Estimated by a model fitted to DFT

When diffusion of Si-site Cd via Si vacancies in 4H-SiC (P6<sub>3</sub>mc) (2+ charge state) is calculated with ML-predicted HSE, the migration barrier is 4.83 eV.

When B migration by the interstitial mechanism in AlN (P63mc) (wurtzite, charge +1) is calculated with surrogate HSE, the migration barrier is 1.33 eV.

When N<sub>i</sub> diffusion in monoclinic ZrO<sub>2</sub> (P2<sub>1</sub>/c) (1+ charge state) is calculated with ML-estimated r²SCAN, the migration barrier is 2.23 eV.